Surrogate-model predictions

When the Pd_Si-Li_i complex in diamond cubic Si in Fd-3m is calculated with ML-HSE06, the equilibrium binding energy at the valence band's top is -0.09 eV.